Source of all values: a machine-learned model estimating the named method's output, not calculations or measurements. Some random noise has been added.

Entry for the (Bi(Ge) + S(i)) complex in zincblende SiGe (F-43m, ordered alloy phase): ML-estimated HSE06 complex binding energy (> 0 is attractive) for neutral pair from neutral constituents = about 0.62 eV.
In this work, the pairing energy for neutral defects (energy cost of separating the pair) for an Ag interstitial defect paired with substitutional Be on the Si site in zinc-blende GeSi (long-range-ordered alloy) at the ML-estimated HSE06 level is 2.39 eV.
In this work, the interstitial trapping energy (energy before capture minus energy after, neutral charge states throughout) for a dopant-vacancy complex of composition Ga4V in Ge with niobium at an interstitial site attached at the ML-estimated HSE06 level is 2.26 eV.
According to ML-estimated HSE06, the binding energy (positive if they attract) (between neutral defects) for a nickel–copper defect pair (Ni_i–Cu_Ge) in zincblende SiGe (long-range-ordered alloy) equals 1.12 eV.
